Approximate values from a learned model for real and hypothetical materials (not simulated directly).

Crystal	Space group	Theory	Remark	Minimum lattice contribution to the thermal conductivity [W/(m K)]
CoTeS	P21/c, No. 14	ML-r2SCAN	probably metallic, and in good metals electrons carry most of the heat	0.85